Throughout this document, values are a machine-learned model's estimates of what the named functional would produce, not calculations or measurements. Some random noise has been added.

Applied to an extra Cr atom between lattice sites at the boundary between Si (100) and a film of TaMoN (remark: an idealized interface), ML-estimated r2SCAN gives the interfacial dopant segregation energy as about -2.6 eV.
We report the ML-estimated r2SCAN best-site segregation energy (interface minus semiconductor interior) for one Te atom in place of a host Si atom at the interface that Si (111) forms with PdH (remark: an idealized interface) as about -1.6 eV.
The ML-estimated r2SCAN data give the segregation energy (final minus initial energy as the dopant leaves the semiconductor interior for the best interface site) for interstitial W at the plane of contact between Nb2O5 and Si (100) (remark: an idealized interface; a learned potential made the glass) as 0.5 eV.
System: the NiSi2 (fluorite type)/Ge (110) heterointerface hosting the Ti interstitial (remark: an idealized interface); functional: ML-estimated r2SCAN; segregation energy (energy change on moving the dopant from inside the semiconductor to its most stable interface site): about -3.4 eV.
The ML-estimated r2SCAN functional places the segregation energy per atom (most stable interface position minus a position inside the semiconductor) for a single Mo interstitial at the buried interface of TiGe2-covered Si (111) (remark: an idealized interface) at about -1.8 eV.
Turning to an extra Na atom between lattice sites at the plane of contact between Sb (arsenic type) and Si (110) (remark: an idealized interface), the ML-estimated r2SCAN solute segregation energy (energy with the dopant at its preferred interface site less that with it in the semiconductor) amounts to -2.3 eV.
The ML-estimated r2SCAN data give the dopant segregation energy (best interface site relative to the semiconductor interior, negative if the interface is preferred) for Se at a site normally held by Si at the plane of contact between HfOs and Si (110) (remark: an idealized interface) as -2.28 eV.
System: one Ta atom in an interstitial position at the interface between MgY and SiGe (100) (remark: an idealized interface); functional: ML-estimated r2SCAN; dopant segregation energy: -1.8 eV.
The table lists the ML-estimated r2SCAN interfacial segregation energy (energy at the preferred interface site, taking the semiconductor interior as zero) for the In_Ge substitutional defect at the interface that Ge (110) forms with HfSi2 (remark: an idealized interface) as -0.8 eV.
Method: ML-estimated r2SCAN; property: best-site segregation energy (interface minus semiconductor interior); structure: a single Pd interstitial at the interface that Ge (100) forms with PrYO3 (remark: an idealized interface; a learned potential made the glass); value: -0.9 eV.
The ML-estimated r2SCAN data give the dopant segregation energy for the Li interstitial at the interface of Si (111) with an overlayer of NbGe2 (remark: an idealized interface) as -1.0 eV.
ML-estimated r2SCAN dopant segregation energy (positive if the dopant prefers the semiconductor interior to every interface site) for an interstitial Al atom at the interface that Si (100) forms with Al0.6Si0.4O1.7 (remark: an idealized interface; a learned potential made the glass): -1.33 eV.
Our ML-estimated r2SCAN estimate of the solute segregation energy (energy with the dopant at its preferred interface site less that with it in the semiconductor) for a single Be atom replacing Ge where Pb meets Ge (100) (remark: an idealized interface) is -0.3 eV.
In the case of an interface between PtGe2 and Si (100) containing Sn occupying one Si site (remark: an idealized interface), the segregation energy per atom (most stable interface position minus a position inside the semiconductor) from ML-estimated r2SCAN is -0.3 eV.
For Mg occupying one Si site in the interfacial region of V3Si/Si (110) (remark: an idealized interface), ML-estimated r2SCAN gives the bulk-to-interface transfer energy (dopant energy at the best interface site minus that in the semiconductor) as -2.46 eV.
Based on ML-estimated r2SCAN, the solute segregation energy (energy with the dopant at its preferred interface site less that with it in the semiconductor) for a substitutional B atom in the interfacial region of BaGe6 (relaxed from COD 4341768)/Si (110) (remark: an idealized interface) is estimated at -0.39 eV.
